Surrogate-model predictions for possibly hypothetical materials (not simulated directly):

ML-r2SCAN meta-GGA run on Ga2SiAg2Se4S2 (P2_1), at 300 K finished: thermal-conductivity-weighted median phonon group velocity = 1.54 km/s
ML-r2SCAN meta-GGA run on AuPd4CuSi2 (P4/mmm) finished: highest plasma frequency ωp in any direction = 6.71 eV
ML-r²SCAN+U run on Eu5La3Mn4W4O24 (P1) finished: ΔE to next VB (same spin) = 0.007 eV
ML-r2SCAN meta-GGA run on HfTh2O6 (Pbcn), at 300 K finished: lattice contribution to the thermal diffusivity = 2.04 mm²/s